Neural-network predictions for possibly hypothetical materials (not simulated directly).

| compound | symmetry | case | method | specific surface energy [J/m^2] |
|---|---|---|---|---|
| (230) CdGaAlSiP4 surface | Pc | - | ML-r2SCAN meta-GGA | 0.8 |
| (310) Sc2Ti6BeIr7W surface | Im-3m | - | ML-r2SCAN meta-GGA | 2.4 |
| InAlI4 | P21/c | (102) surface | ML-r2SCAN meta-GGA | 0.0 |
| (01-2) K2Ba(TeO3)2 surface | P-1 | - | ML-r2SCAN meta-GGA | 0.2 |
| (021) Cs3Cu5S5 surface | C222_1 | - | ML-r2SCAN+rVV10 | 0.3 |
| (0001) Hf3Ti3Ga2 surface | R32 | - | ML-r2SCAN meta-GGA | 2.0 |
| (101) Rb4NbO4 surface | I-4 | - | ML-r2SCAN+rVV10 | 0.2 |
| BaPuN2 | P63/mmc | (10-10) surface | ML-r2SCAN+rVV10 | 0.9 |
| (100) Cu2MnCr3S8 surface | Pmna | - | ML-r2SCAN meta-GGA | 0.7 |
| (211) Bi4Mg4O3 surface | F-43m | - | ML-r2SCAN+rVV10 | 0.5 |
| (0001) ZnSnPtSb surface | R3m | - | ML-r2SCAN+rVV10 | 0.7 |
| (102) Sr3Mn4Fe3O16 surface | P2_1 | - | ML-r2SCAN+U | 1.1 |